Predictions of a model fitted to DFT for real and hypothetical materials (not simulated directly):

Crystal, Symmetry, Case, Functional, Result
LuFeO3, P-31c, (10-12) surface, ML-DFT-r2SCAN, ionization potential 5.28 eV
Mg6MoO8, Fm-3m, -, ML-r2SCAN+U+rVV10, shear modulus 97 GPa
Sr2InTaO6(10-1) surface, P21/c, from the bulk band edges, ML-r2SCAN+U, ionization potential 6.75 eV
Zn3GaN3, P21/c, -, "ML-HSE06, on the structure from r2SCAN", electronic permittivity in HSE06 6.52